Surrogate-model predictions

SiC, +2 state of the interstitial O atom, 4H / estimated r2SCAN / energy barrier for diffusion (excluding formation) 2.94 eV
ZnS [F-43m], Br_i^+1, zinc-blende / surrogate HSE06 / migration barrier 0.71 eV
Cu2O, interstitial Zn atom in charge state +2, cuprite / ML-HSE06 / migration barrier 0.35 eV
CdTe [F-43m], Cr_i in charge state +2, zinc-blende / ML-estimated r2SCAN / kinetic barrier to long-range diffusion 0.61 eV
In2O3 [Ia-3], Ru on interstitial sites carrying total charge +1, bixbyite / ML-r2SCAN / rate-limiting migration barrier 1.56 eV
GaP [F-43m], vacancy-mediated Re diffusion, zinc-blende, on Ga's site, paired with a vacancy of Ga, charge -1 / ML-estimated r2SCAN / migration barrier 2.44 eV
θ-Al2O3, -1 state of As(O) diffusing via V(O) / ML-predicted r2SCAN / rate-limiting migration barrier 4.2 eV
hexagonal La2O3, Re(i)^+1 / estimated r2SCAN / kinetic barrier to long-range diffusion 1.8 eV
monoclinic ZrO2, -2 state of Ni_Zr–V_Zr pair / ML-predicted HSE06 / rate-limiting migration barrier 3.16 eV
rhombohedral YOF, Sn interstitial, q = +4 / ML-predicted HSE06 / migration barrier 2.64 eV
NiSi2 [Fm-3m], Si-site Ga with an adjacent Si vacancy, fluorite-type / estimated r2SCAN / migration barrier 1.77 eV
wurtzite BeO, +1 state of B atom at an interstitial site / ML-predicted r2SCAN / activation energy for migration 1.24 eV